Machine-learning estimates, not calculations

SiC in P63mc, W migration by the interstitial mechanism, 4H, charge +1 by estimated r2SCAN -> migration barrier 2.51 eV